According to ML-r2SCAN meta-GGA, the (101) surface of silver copper magnesium selenide AgCu2MgSe4 (I-42m, No. 121) has a work function of 5.6 eV.
At the ML-r2SCAN meta-GGA level, a-ZrO2 with a Bi3Pd metal gate, with 7 O/nm² at the interface (remark: a learned potential made the glass; this method failed a lab check) shows an effective work function of 5.1 eV.